Crystal & Symmetry & Theory & Plasmonic quality −ε1/ε2 at 633 nm \\
\hline
orthorhombic ordered CaIn$_{0.25}$Al$_{0.75}$ & Pmm2, #25 & ML-DFT (r2SCAN) & 0.52 \\
tetragonal LaMg$_{2}$Y$_{2}$ & P4/mmm, #123 & ML-DFT (r2SCAN) & 0.33 \\
tetragonal Ag$_{15}$Po$_{6}$S$_{4}$ & P4/mmm, #123 & ML-DFT (r2SCAN) & 0.00 \\
cubic BaAl$_{13}$ & Fm$\bar{3}$c, #226 & ML-DFT (r2SCAN) & 1.16 \\
orthorhombic ScTi$_{5}$Ir$_{6}$ & Immm, #71 & ML-DFT (r2SCAN) & 0.00 \\
hexagonal Ca$_{3}$In$_{2}$Rh$_{4}$Au$_{12}$ & P6$_{3}$/mmc, #194 & ML-DFT (r2SCAN) & 0.31 \\
monoclinic Zr$_{8}$Al$_{2}$C$_{3}$N$_{3}$ & Cm, #8 & ML-DFT (r2SCAN) & 0.03 \\
tetragonal BaAgGa$_{3}$ & I4mm, #107 & ML-DFT (r2SCAN) & 0.56 \\
rhombohedral BaPd$_{2}$Ir & R$\bar{3}$m, #166 & ML-DFT (r2SCAN) & 0.13 \\
triclinic Y$_{4}$CoAu & P$\bar{1}$, #2 & ML-DFT (r2SCAN) & 0.12 \\
monoclinic Sr$_{3}$Mg$_{2}$Zn$_{4}$ & C2/m, #12 & ML-DFT (r2SCAN) & 1.34 \\
orthorhombic Mg$_{5}$Sn$_{2}$ & Ibam, #72 & ML-DFT (r2SCAN) & 0.24 \\
cubic Pt$_{6}$CuSn & Fm$\bar{3}$m, #225 & ML-DFT (r2SCAN) & 0.15 \\
trigonal Mg$_{6}$Ti$_{2}$Fe & P$\bar{3}$1m, #162 & ML-DFT (r2SCAN) & 0.43 \\
orthorhombic Zr$_{2}$Mn$_{2}$CrCu & Cmmm, #65 & ML-DFT (r2SCAN) & 0.10 \\
tetragonal Ba$_{3}$LaAl$_{12}$Ni$_{6}$As$_{2}$ & I$\bar{4}$, #82 & ML-DFT (r2SCAN) & 0.01 \\